According to ML-hybrid DFT (HSE06), the (110) OsAs2 surface in Pnnm (from the bulk band edges) has an ionization potential of 5.76 eV.